1. BeAl₈Cd₃Te₁₆ in R3: ML-r2SCAN and r2SCAN+rVV10 static dielectric constant 10
2. NdEr₂Nb₄Te₁₀S in P4₂mc: ML-r²SCAN bulk modulus 58 GPa